These calculated values have been blurred a little, so none is exact

monoclinic HfO2, Ca occupying one Hf site with one Si atom in place of a host Hf atom as its nearest neighbour / approximate HSE06 (remark: the host may rearrange around Ca_Hf–Si_Hf(+1); a lower state of Ca_Hf–Si_Hf(+1) may be missing; the host may rearrange around Ca_Hf(0)) / complex binding energy, Ca_Hf(0) + Si_Hf(+1) → Ca_Hf–Si_Hf(+1) 1.2 eV
diamond cubic Si [Fd-3m], nearest-neighbor pair of a N interstitial and Te in place of one Si atom / approximate HSE06 / binding energy (Fermi level at the conduction band's bottom) 1.72 eV
4H-SiC, one Mg atom in place of a host Si atom with a single N atom replacing C as its nearest neighbour / approximate HSE06 / reaction energy gain for Mg_Si(0) + N_C(+1) → Mg_Si–N_C(+1) 1.3 eV